Crystal, Symmetry, Case, Method, Remark, Result
Pd(001) on LaInO3(001) (orthorhombic perovskite structure), -, -, ML-r²SCAN+rVV10 with HSE06 band edges, -, electron barrier 2.07 eV
amorphous Si89Y7Al4 oxynitride with 26% N, -, -, ML-r2SCAN, a learned potential made the glass, formation energy -2.40 eV/atom
Al0.3125Ga0.6875P0.75Sb0.25/InAlP (In fraction 0.3125) heterojunction (substrate: GaAs(001)), -, -, ML-HSE06 + SOC, this method failed a lab check, electron barrier from the first layer into the second -0.21 eV
trigonal Cd2SeI2, P-3m1, -, "ML-r²SCAN, quasi-harmonic to first order", -, mean linear thermal expansion at 300 K by r2SCAN 21.0 10⁻⁶/K
Si0.38Sr0.34Y0.28O1.52 glass, -, -, ML-HSE06, a learned potential made the glass, predicted gap with tail states 5.26 eV
cubic Ta2CrRe, Fm-3m, -, ML-r2SCAN, -, plasma frequency 5.76 eV
rhombohedral Ca6Co3RuO12, R32, -, ML-r²SCAN+U, -, bulk modulus 134 GPa
Ta0.5Mg0.5O1.75 glass, -, -, ML-r²SCAN+rVV10, a learned potential made the glass, density 6.41 g/cm³
orthorhombic Cs3ReO5, P2_12_12_1, -, ML-r²SCAN0, without LO-TO splitting, top optical phonon 935 cm⁻¹
cubic Cd3BeS4, P-43m, "point defect N_S, Δμ at the growth limit of lowest defect ΔHf", ML-r²SCAN with HSE06 band edges, further charges may be stable, formation energy with Fermi level in mid gap 2.87 eV
tungsten carbide-type TaN (10−10) covered by Pd (111), -, -, ML-r²SCAN+rVV10, this method failed a lab check, work of separation 2.52 J/m²
1L-Sb2Te3/CuZn (110) interface, -, -, ML-r²SCAN+rVV10 with HSE06 band edges, this method failed a lab check, electron barrier -0.29 eV